Estimates, from a fitted model

Each compound, then its ML-estimated band-gap energy [eV]
ZrEu₂Se₂O₂ is 1.4
W₃Rb₆CBr₁₈Cl₄ is 1.4
In0.01Al0.99Sb is 1.7
Bi₁.₉₆B₀.₀₄O₃ is 3.0
Ru0.9Ni0.1O2 is 0.48
MoSe₁.₉₂Te₀.₀₈ is 1.5
Hg7.5N0.5As3.5Cl6 is 2.0
AgGaCd₂Se₄ is 1.4
Ce₀.₉₇Zr₀.₀₃TmS₃ is 1.3
Na₁.₅K₁.₅LiW₂O₈ is 5.0
Mg₀.₈₅Ba₀.₁₅F₂ is 10.6
Ge₀.₃₃Pb₀.₉Se₀.₆₇S₀.₁ is 0.58
Fm-3m Rb1.2K0.8TeBr4I2 is 1.7
K₁.₉Rb₀.₁PdBr₄ is 1.7
BaY₀.₇Eu₀.₃AgSe₃ is 1.9
WAgO₄ is 2.0
Ba₀.₈Sr₀.₂Pr₂MnS₅ is 1.9
TmKS₂O₈ is 7.5
CsSbS₁.₉Se₀.₁O₈ is 4.1
Lu₁₀Se₁₄O is 2.1
Si₀.₃₆TeSn₀.₆₄ is 0.55
Mg3AsI3 is 2.7
Ba₀.₉Sr₀.₁Ga₂As₂ is 0.9
EuSe₃Ga is 1.6